Surrogate-model predictions

| Compound | Theory | Remark | Work of separation [J/m²] |
|---|---|---|---|
| Au(001) on KBr(001) (rock salt structure) | surrogate r2SCAN+rVV10 | this method failed a lab check: a work of adhesion's change between two substrates | 0.5 |
| tetragonal YSi2(001)/cubic LaAlO3(100) interface | surrogate r2SCAN+rVV10 | this method failed a lab check: work of separation | 1.6 |
| tetragonal ZrSiS(001)/fcc Pt(100) interface | surrogate r2SCAN+rVV10 | - | 2.1 |
| tetragonal Bi2OS2(001)/trigonal MgAl2C2(0001) interface | surrogate r2SCAN+rVV10 | - | 0.8 |
| tetragonal TiAl3(101)/tetragonal InBi(001) interface | surrogate r2SCAN+rVV10 | - | 1.6 |
| hexagonal Hf5Al3N(10-10)/perovskite Ti3AlN(110) interface | surrogate r2SCAN+rVV10 | - | 3.7 |
| tetragonal Ti5Te4(100)/orthorhombic BaAu2P4(001) interface | surrogate r2SCAN+rVV10 | this method failed a lab check: work of separation | 1.3 |
| tetragonal Bi2O2Te(112)/orthorhombic TaVO5(100) interface | surrogate r2SCAN+rVV10 | - | 0.4 |
| orthorhombic CaBr2(100)/β-TeO3(01-12) interface | surrogate r2SCAN+rVV10 | - | 1 |
| α-Ta(110)/cubic Co2MnGa(110) interface | surrogate r2SCAN+rVV10 | - | 4.9 |
| I-42m Cu2HgGeS4(001) on I-4 Cu2ZnSnS4(100) | surrogate r2SCAN+rVV10 | - | 0.6 |
| orthorhombic ThSe2(100)/TiO2(100) (P42/mnm) interface | surrogate r2SCAN+rVV10 | - | 0.4 |
| Cmcm TiSi2(010) on R-3 MnTiO3(10-14) | surrogate r2SCAN+rVV10 | this method failed a lab check: work of separation | 1.8 |
| tetragonal TiAl(101)/rhombohedral Zr3O(10-11) interface | surrogate r2SCAN+rVV10 | - | 2.9 |
| bcc V(110)/hexagonal NiSb(0001) interface | surrogate r2SCAN+rVV10 | - | 4.3 |
| hexagonal Ta2GaC(0001)/cubic GaAs(111)A interface | surrogate r2SCAN+rVV10 | this method failed a lab check: work of separation | 2.8 |
| rhombohedral KLaTe2(10-14)/cubic SiC2N4(100) interface | surrogate r2SCAN+rVV10 | - | 0.5 |
| tetragonal Hf2Si(001)/cubic Mg2Ge(110) interface | surrogate r2SCAN+rVV10 | this method failed a lab check: work of separation | 2.4 |
| tetragonal NbAs(101)/cubic SrS(100) interface | surrogate r2SCAN+rVV10 | this method failed a lab check: work of separation | 0.6 |
| C15 YRh2(111)/cubic ScSe(100) interface | surrogate r2SCAN+rVV10 | - | 1.9 |
| monoclinic SrGa4O7(100)/orthorhombic SiSe2(100) interface | surrogate r2SCAN+rVV10 | - | 0.3 |
| monoclinic Ga2O3(100)/rhombohedral LiRhO2(10-14) interface | surrogate r2SCAN+rVV10 | - | 2.5 |
| β-Mo2N(101)/rhombohedral NiS(10-11) interface | surrogate r2SCAN+rVV10 | - | 3.9 |
| P6/mmm YSi2(10-10) on I4/m Zr5Te4(110) | surrogate r2SCAN+rVV10 | - | 1.2 |
| NaCl-type LaBi(100)/cubic Nb3Pt(100) interface | surrogate r2SCAN+rVV10 | - | 2.1 |
| hexagonal SrAgP(10-10)/cubic PbS(100) interface | surrogate r2SCAN+rVV10 | - | 0.9 |
| CrB-type TaB(111)/hexagonal MgB2(10-11) interface | surrogate r2SCAN+rVV10 | - | 4 |
| D03 LaMg3(110)/orthorhombic K2Se3(010) interface | surrogate r2SCAN+rVV10 | this method failed a lab check: work of separation | 2.4 |
| hexagonal ZrNi3(0001)/hexagonal Mg(0001) interface | surrogate r2SCAN+rVV10 | - | 2.6 |
| face-centered cubic Ni(100)/hexagonal Pt2Ge(10-10) interface | surrogate r2SCAN+rVV10 | - | 4.2 |
| fcc Pt(111)/tetragonal Nb3Si2(100) interface | surrogate r2SCAN+rVV10 | - | 5 |
| rhombohedral Ti5Al2C3(0001)/fcc Au(110) interface | surrogate r2SCAN+rVV10 | - | 4 |